Machine-learning estimates for real and hypothetical materials (not first-principles results):

We ran ML-r2SCAN on copper metasilicate (CuSiO3) (Pmmm, orthorhombic) and found that its enthalpy of formation is -2.05 eV atom⁻¹.